Estimated by a model fitted to DFT

We ran surrogate r2SCAN+rVV10 on Mg2Sn(110) on KI(110) and found that its interfacial work of separation is 0.47 J m-2.

When CsN3(100) on YNbO4(22-1) is calculated with surrogate r2SCAN+rVV10, the interfacial work of separation is 0.85 J m-2.

When Sr2PdO3(001) on InF3(10-14) is calculated with surrogate r2SCAN+rVV10, the interfacial work of separation is 1.33 J m-2.

We ran surrogate r2SCAN+rVV10 on Li2O(110) (antifluorite type) covered by Cd(0001) (remark: this method failed a lab check: a work of adhesion's change between two substrates) and found that its interfacial work of separation is 0.74 J m-2.

When LaH2(110) on rhombohedral CuAlO2(01-12) is calculated with surrogate r2SCAN+rVV10 (remark: this method failed a lab check: work of separation), the interfacial work of separation is 1 J m-2.

When Sb2Te2Se(0001) on CaAgP(10-10) is calculated with surrogate r2SCAN+rVV10, the interfacial work of separation is 0.78 J m-2.

When t-HfO2(100) on cubic BN(110) is calculated with surrogate r2SCAN+rVV10, the interfacial work of separation is 2.56 J m-2.

We ran surrogate r2SCAN+rVV10 on Mo2N(101) (anti-anatase type) covered by Pt(001) (remark: this method has passed no lab check, and failed one on pairs that react) and found that its interfacial work of separation is 4.01 J m-2.

We ran surrogate r2SCAN+rVV10 on NbSe2(0001) on HfIr3(111) and found that its interfacial work of separation is 2.03 J m-2.

When YPd3(100) on RuAl(110) is calculated with surrogate r2SCAN+rVV10, the interfacial work of separation is 3.67 J m-2.

When TiSe2(0001) on LaBr3(10-10) is calculated with surrogate r2SCAN+rVV10 (remark: this method failed a lab check: work of separation), the interfacial work of separation is 0.2 J m-2.

We ran surrogate r2SCAN+rVV10 on TbZn(110) on SrZrN2(10-14) (remark: this method failed a lab check: work of separation) and found that its interfacial work of separation is 1.6 J m-2.

We ran surrogate r2SCAN+rVV10 on Sc2C(0001) on FeAl6(001) and found that its interfacial work of separation is 2.81 J m-2.

We ran surrogate r2SCAN+rVV10 on B-terminated MgB2(10−14) (aluminium diboride type) covered by Ru(0001) (remark: this method has passed no lab check, and failed one on pairs that react) and found that its interfacial work of separation is 3.71 J m-2.

We ran surrogate r2SCAN+rVV10 on NbTe2(20-1) on BiOF(001) (remark: this method failed a lab check: work of separation) and found that its interfacial work of separation is 0.31 J m-2.

When P-6m2 TaN(10-11) on P6/mmm VB2(10-11) is calculated with surrogate r2SCAN+rVV10, the interfacial work of separation is 5.9 J m-2.

We ran surrogate r2SCAN+rVV10 on TiO(201) on LaCu2(10-11) and found that its interfacial work of separation is 2.04 J m-2.

When PdCu3(100) on IrGe(011) is calculated with surrogate r2SCAN+rVV10, the interfacial work of separation is 2.9 J m-2.

We ran surrogate r2SCAN+rVV10 on Tc(10-10) on Tm(10-10) and found that its interfacial work of separation is 3.93 J m-2.

We ran surrogate r2SCAN+rVV10 on LaMg(100) on TmTl(110) and found that its interfacial work of separation is 1.73 J m-2.

When FePt(101) on PtS2(0001) is calculated with surrogate r2SCAN+rVV10 (remark: this method failed a lab check: work of separation), the interfacial work of separation is 1.52 J m-2.

We ran surrogate r2SCAN+rVV10 on cubic La(110) on ScTaO4(010) (remark: this method failed a lab check: work of separation) and found that its interfacial work of separation is 1.36 J m-2.

We ran surrogate r2SCAN+rVV10 on Na(100) on TiSe2(0001) and found that its interfacial work of separation is 1.13 J m-2.

When Pm-3m FeRh(100) on Fm-3m AcH2(110) is calculated with surrogate r2SCAN+rVV10, the interfacial work of separation is 1.86 J m-2.

We ran surrogate r2SCAN+rVV10 on Ba3SiO5(112) on AlSb(110) and found that its interfacial work of separation is 0.76 J m-2.

We ran surrogate r2SCAN+rVV10 on Fm-3m HfB12(110) on Pnma GeS(001) (remark: this method failed a lab check: work of separation) and found that its interfacial work of separation is 1.33 J m-2.

We ran surrogate r2SCAN+rVV10 on CaAg(111) on RuAl(100) and found that its interfacial work of separation is 3.22 J m-2.

When V3S(110) on Ag2O(110) is calculated with surrogate r2SCAN+rVV10 (remark: this method failed a lab check: work of separation), the interfacial work of separation is 3.5 J m-2.

We ran surrogate r2SCAN+rVV10 on Nb(110) on NaBiO3(0001) (remark: this method failed a lab check: work of separation) and found that its interfacial work of separation is 6.77 J m-2.

We ran surrogate r2SCAN+rVV10 on Pm-3m LiTl(100) on Fm-3m HfN(100) and found that its interfacial work of separation is 1.31 J m-2.

We ran surrogate r2SCAN+rVV10 on Ru2Si(100) on Zr5Te6(10-10) and found that its interfacial work of separation is 3.11 J m-2.

We ran surrogate r2SCAN+rVV10 on HfGeO4(001) (scheelite type) covered by Sb(0001) (remark: this method failed a lab check: a work of adhesion's change between two substrates) and found that its interfacial work of separation is 0.29 J m-2.